formula & symmetry & case & theory & result \\
\hline
Sr2Li2US6 & C2/m & - & ML-r²SCAN+rVV10 & m$_{e}$* 19.5 mₑ \\
Ti4CoN2 & Cmcm & - & ML-r²SCAN & bare plasma frequency ω$_{pl}$ 2.84 eV \\
Na$_{3}$NpO$_{4}$(OH)$_{2}$ & Fdd2 & - & ML-HSE & ion-clamped dielectric constant 2.76 \\
BiFeO3 & P-1 & neutral Bi vacancy, Bi-rich & ML-r²SCAN+U & E$_{form}$ 5.32 eV \\